Neural-network predictions for real and hypothetical materials.

amorphous As37Si8Se55 | ML-r2SCAN+rVV10 (remark: a learned potential made the glass) | material density: 4.13 g/cc
amorphous As58Ga32In10 oxide | ML-r2SCAN+rVV10 (remark: a learned potential made the glass) | material density: 4.54 g/cc
amorphous Te85Pb15 oxide | ML-r2SCAN+rVV10 (remark: a learned potential made the glass) | material density: 6.02 g/cc
amorphous W32Y42Co26 | ML-DFT-r2SCAN (remark: a learned potential made the glass) | material density: 8.83 g/cc
amorphous Cu88P12 oxide | ML-r2SCAN+rVV10 (remark: a learned potential made the glass) | material density: 5.15 g/cc
amorphous Ge52Se25S23 | ML-r2SCAN+rVV10 (remark: a learned potential made the glass) | material density: 4.31 g/cc
amorphous 58TiO2–42BaO (mol%) | ML-r2SCAN+rVV10 (remark: a learned potential made the glass) | material density: 4.57 g/cc
amorphous 90Nb2O5–10La2O3 (mol%) | ML-r2SCAN+rVV10 (remark: a learned potential made the glass) | material density: 4.45 g/cc